Estimated by a model fitted to DFT

{"formula": "3C-CSi", "case": "cobalt-cobalt pair (Co_i–Co_i)", "xc": "surrogate DFT-HSE06", "binding energy E_b (energy released on pairing) for E_F at the VBM [eV]": -1.39}